## interface of In$_{x}$Al$_{1-x}$As (x = 0.25) with Zn$_{x}$Mg$_{1-x}$Te (x = 0.6875) (substrate: In$_{0.125}$Ga$_{0.875}$Sb(110))
ML-HSE06+SOC results
remark: this method failed a lab check
valence band lineup (In$_{0.25}$Al$_{0.75}$As measured from Zn$_{0.6875}$Mg$_{0.3125}$Te): 0.22 eV